ML-hybrid DFT (HSE06) gives amorphous Ni42Al35Si23 oxide (remark: a learned potential made the glass) a predicted electronic gap counting tail states of 4.68 eV.

ML-hybrid DFT (HSE06) predicts that melt-quenched amorphous Ge0.4Sb0.21Te0.39 (remark: a learned potential made the glass) has a predicted band gap (tail states excluded) of 1.20 eV.

ML-hybrid DFT (HSE06) gives melt-quenched amorphous Si0.53Ti0.37Mg0.1O1.9 (remark: a learned potential made the glass) a predicted electronic gap counting tail states of 4.40 eV.

ML-hybrid DFT (HSE06) gives amorphous Sb28As9Ho5Se58 (remark: a learned potential made the glass) a predicted band gap (tail states excluded) of 1.95 eV.

ML-DFT (r2SCAN) predicts that amorphous Mg41Si38Ta11Ti10 oxide (remark: a learned potential made the glass) has a predicted electronic gap counting tail states of 3.40 eV.

ML-hybrid DFT (HSE06) gives amorphous Si50Ti36Fe14 oxide (remark: a learned potential made the glass) a predicted electronic gap counting tail states of 4.42 eV.

ML-hybrid DFT (HSE06) predicts that amorphous Si44Sc36Mg20 oxide (remark: a learned potential made the glass) has a predicted electronic gap counting tail states of 5.52 eV.

ML-hybrid DFT (HSE06) gives amorphous Si21Sb19S60 (remark: a learned potential made the glass) a predicted band gap (tail states excluded) of 2.79 eV.